At the ML-PBEsol+U level, Ba2Cu3O5 in Cmmm, orthorhombic shows a n of 2.70.
At the ML-r²SCAN level, Bi14NbAl in R3m shows an imaginary part of the dielectric constant due to interband transitions at 1.5 eV of 47.1.
According to ML-r2SCAN shifted to the HSE06 gap, LaH3F6 in R3m, rhombohedral has an Abbe coefficient of 110.
According to ML-r2SCAN+rVV10, CuHgCrSe3 in C2/m, monoclinic has an energy change from FM to the most stable non-FM ordering of -5 meV per magnetic atom.
According to ML-r²SCAN, the (10-1) surface of Sr2LuSbS6 in P21/c has a predicted surface band gap of 0.96 eV.
At the ML-r2SCAN+rVV10 level, CsHoBTe2Se in P21 (at 300 K) shows a percent of lattice heat conduction due to interband phonon tunneling of 13.8.
According to ML-r2SCAN+U, YGa2NiAgSn2F20 in P-31c, trigonal has a phonon zero-point energy EZP of 51.9 meV per atom.
At the ML-r²SCAN level, Ca16Y8Cu7Ni8Pt in P-6m2 shows an imaginary part of the dielectric constant due to interband transitions at 0.75 eV of 49.3.
At the ML-r2SCAN+rVV10 level, Ba3Zn2Sb4 in C2/m, monoclinic shows an elastic constant C66 of 23.6 GPa.
At the ML-r²SCAN level, Ti3Nb2 in I4/mmm, tetragonal shows an elastic constant C33 of 160 GPa.
At the ML-r²SCAN level, K2NpF6 in Immm shows a transverse contraction ratio of 0.305.
According to ML-r²SCAN, the (100) surface of Lu2B4O9 in P-1 has an energy of occupied surface states above the valence band maximum of 0.364 eV.
At the ML-r²SCAN level, Y2Ag4GeSi3 in P-4m2, tetragonal shows an imaginary part of the dielectric constant due to interband transitions at 0.75 eV of 35.7.
At the ML-r²SCAN level, Sn2GeSi in I-42d shows an AU of 0.37.
According to ML-r2SCAN+rVV10 with HSE06 band edges, rhodium substituting for aluminum (Rh_{Al}) in MgAl2Se4 in R-3m, rhombohedral (Δμ at the growth limit of lowest defect ΔHf) (remark: further charges may be stable) has an E_f(q = -1, EF = E_VBM) of 2.05 eV.
At the ML-r2SCAN+rVV10 level, Ag2ZnSnTe3S in Cm (at 300 K) shows a κ_lat (c axis) of 0.86 W/(m K).